Rough figures, taken from calculations and perturbed at random

crystal  case  theory  stabilization energy of the pair in C_O(+1) + La_Hf(-1) → C_O–La_Hf(0) [eV]
monoclinic HfO2  nearest-neighbor pair of a La atom occupying a Hf site and C substituting for O  approximate HSE06  0.84